Estimated by a model fitted to DFT

Be on Hf's site next to W on Hf's site in monoclinic HfO2 in P21/c was studied in ML-estimated hybrid DFT (HSE06) (remark: shallow levels aren't counted), where its (0/-1) CTL above the VBM equals 3.41 eV.
Within ML-hybrid DFT (HSE06), the bismuth-iodine pair (Bi(Si)–I(C)) in 4H-SiC is found to have an E_bind (> 0 is attractive) for neutral defects of 1.64 eV.